A fitted model's guesses (not calculations):

ML-r2SCAN+rVV10 run on Al4Mg2Se7S (I-4, No. 82) finished: formation energy = -1.19 eV per atom
ML-r2SCAN+rVV10 run on NiSbTe (P-3m1) finished: formation energy = -0.22 eV per atom
ML-DFT-r2SCAN run on AuNi4Zn3Gd4 (P4/mmm, No. 123) finished: formation energy = -0.42 eV per atom
ML-r2SCANh run on In3AsSe3 (Cm, No. 8) finished: formation energy = -0.62 eV per atom